Estimates for ideal, clean interfaces

Task: estimate the estimated r2SCAN+rVV10 result for hafnium ditelluride (0001) on top of RbDyO2(10-11) (remark: this method failed a lab check: work of separation).
Answer: ideal work of separation (W_sep) 0.3 J/m²

Task: estimate the estimated r2SCAN+rVV10 result for Ti5Al2C3(0001) on top of SrPd2(110).
Answer: ideal work of separation (W_sep) 3.4 J/m²

Task: estimate the estimated r2SCAN+rVV10 result for P4/mmm CuAu(110) on Pm-3m FeNi3(110).
Answer: ideal work of separation (W_sep) 3.3 J/m²

Q: What does estimated r2SCAN+rVV10 give for osmium(10-11) on top of HoTl(100)?
A: The ideal work of separation (W_sep) is 4.2 J/m².